Learned estimates of DFT results

Mn2GeS4 (space group Pnma) / ML-r²SCAN / Debye temperature Θ_D based on the mean phonon frequency ⟨ω⟩ 395 K